Surrogate-model predictions

We ran ML-predicted r²SCAN+rVV10 on a hexagonal YSi2 (10-11)/TaB (010) stack and found that its work of separation W_sep is 3.67 J/m².
When a Mo3B2 (100)/Hf (0001) stack is calculated with ML-predicted r²SCAN+rVV10, the work of separation W_sep is 4.89 J/m².
We ran ML-predicted r²SCAN+rVV10 on a PtCoO2 (01-12)/CoSn2 (100) stack and found that its work of separation W_sep is 1.65 J/m².
We ran ML-predicted r²SCAN+rVV10 on a VB2 (10-12)/TaIr3 (100) stack and found that its work of separation W_sep is 5.25 J/m².